The numbers that follow are not calculations or measurements: all are machine-learned estimates of what the specified method would give. Some random noise has been added.

The ML-r²SCAN number for the segregation energy (negative when the best interface site is more stable than a site inside the semiconductor) of a single oxygen interstitial at the Si(100) face beneath a layer of Hf3Si2 (remark: an idealized interface) is -1.66 eV.
The ML-r²SCAN functional places the interface segregation energy for the Pt_i defect at the TiSe/Si(100) interface (remark: an idealized interface) at -2.0 eV.
For the interfacial segregation energy of phosphorus substituting for Si where V3Ge meets Si(111) (remark: an idealized interface), ML-r²SCAN yields -1.0 eV.
The table lists the ML-r²SCAN interface segregation energy for substitutional antimony at the Sb/Si(100) interface (remark: an idealized interface) as -1.00 eV.
